Surrogate-model predictions

With ML-HSE06, we obtain for one Sc atom in place of a host Al atom immediately neighbouring the Mn-on-Al substitution in wurtzite AlN a binding energy (attraction positive) for Mn_Al(+1) + Sc_Al(0) → Mn_Al–Sc_Al(+1) of 0.1 eV. With ML-estimated HSE06, we obtain for the Li interstitial next to Zn at a site normally held by Mo in molybdenite (MoS2) (P63/mmc) (remark: shallow levels aren't counted) a (0/-1) level measured from the valence band maximum of 0.15 eV. With ML-estimated HSE06, we obtain for K at a site normally held by Hf immediately neighbouring substitutional Ba on the Hf site in monoclinic HfO2 (remark: shallow levels aren't counted) a ε(-1/-3) measured down from the conduction band edge of 3.64 eV. Calculations on the As vacancy as a nearest neighbour of Fe at a site normally held by Al in zinc-blende AlAs with ML-estimated HSE06 yield a binding energy of the complex formed via Fe_Al(-1) + v_As(+1) → Fe_Al–v_As(0) of 1.29 eV. With ML-estimated HSE06, we obtain for Zn substituting for Zr beside a Sn_Zr substitution in monoclinic ZrO2 (remark: shallow levels aren't counted) a 0/-2 charge-state transition energy above the VBM of 1.26 eV. With ML-predicted HSE06, we obtain for Y on the Sn sublattice adjacent to the Ta_Sn substitutional defect in rutile SnO2 (P42/mnm) a binding energy in the neutral charge state of 2.88 eV. Calculations on Br at a site normally held by N paired with substitutional P on the Si site at nearest-neighbour distance in β-Si3N4 with ML-estimated HSE06 yield a binding energy (positive if they attract) (Br_N(0) + P_Si(-1) → Br_N–P_Si(-1)) of 2.57 eV. With ML-predicted HSE06, we obtain for Ti on the La sublattice with the Nb-on-La substitution as its nearest neighbour in hexagonal La2O3 (P-3m1) a binding energy (positive if they attract) (Nb_La(+2) + Ti_La(+1) → Nb_La–Ti_La(+3)) of 0.3 eV. With estimated HSE06, we obtain for the La_Al-Te_O complex in α-Al2O3 a reaction energy gain for La_Al(0) + Te_O(+2) → La_Al–Te_O(+2) of 1.37 eV. Calculations on lithium in place of one zinc atom next to substitutional phosphorus on the oxygen sublattice in wurtzite ZnO (P63mc) with estimated HSE06 yield a binding energy when E_F lies at the conduction band's bottom of -0.75 eV. With ML-estimated HSE06, we obtain for the F_Si-N_C pair in 4H-SiC a charge-conserving binding energy for F_Si(-1) + N_C(+1) → F_Si–N_C(0) of 2.33 eV. With ML-estimated HSE06, we obtain for Ag on the Y site next to an I atom occupying an O site in cubic Y2O3 (Ia-3) a binding energy (positive if they attract) (between neutral defects) of 5.52 eV. With surrogate r2SCAN, we obtain for cobalt migration by the vacancy mechanism in NiSi2 (Fm-3m) (fluorite-type, on Si's site, paired with a vacancy of Si) a migration barrier of 1.8 eV. With ML-estimated HSE06, we obtain for the Si_B-Co_i complex in zinc-blende BAs (remark: shallow levels aren't counted) a ε(+2/+1) referenced to the valence band edge of 0.99 eV. With ML-estimated HSE06, we obtain for Nb on Si's site next to Y on Si's site in sinoite (Si2N2O) a reaction energy gain for Nb_Si(+1) + Y_Si(-1) → Nb_Si–Y_Si(0) of 1.03 eV. Calculations on substitutional Sc on the Si site and S on the Si sublattice side by side in zinc-blende SiGe (F-43m) (an ordered alloy) with estimated HSE06 yield a fixed-charge binding energy (q = -1) of 0.28 eV. Calculations on the nearest-neighbour pair of one N atom in place of a host O atom and the Y_Si substitutional defect in α-quartz SiO2 (P3221) with surrogate HSE06 yield a binding energy (positive if they attract) (N_O(+1) + Y_Si(0) → N_O–Y_Si(+1)) of 2.36 eV. Calculations on the nearest-neighbour pair of the Fe_W substitutional defect and B substituting for W in tungstenite (WS2) (P63/mmc) with ML-predicted HSE06 yield a binding energy, neutral complex from neutral partners of 0.26 eV. Calculations on Na substituting for Hf next to a W atom occupying a Hf site in Hf0.5Zr0.5O2 in hafnia's polar orthorhombic form, with Hf and Zr in alternate (001) planes with ML-HSE06 yield a binding energy of the +2 complex of 0.36 eV. With surrogate HSE06, we obtain for an extra, interstitial Mn atom beside Li on the Zn site in zinc-blende ZnSe a complex binding energy with E_F at mid-gap of 0.75 eV. Calculations on Na replacing a Ga atom next to a missing Sb atom in zinc-blende GaSb with ML-predicted HSE06 yield a binding energy (positive if they attract) (Na_Ga(-2) + v_Sb(+1) → Na_Ga–v_Sb(-1)) of 1.37 eV. Calculations on the 1NN complex of Mo on the Ga sublattice with substitutional Mg on the Ga site in monoclinic Ga2O3 with estimated HSE06 (remark: shallow levels aren't counted) yield a thermodynamic charge transition level (+1/0) from the valence band of 2.45 eV. Calculations on the nearest-neighbour pair of the Y_Cu substitutional defect and a single Li interstitial in cuprite (Cu2O) with ML-estimated HSE06 yield a neutral complex dissociation energy of -0.03 eV. With estimated HSE06, we obtain for interstitial Lu with charge +1 in BeO (wurtzite) a migration barrier of 1.46 eV.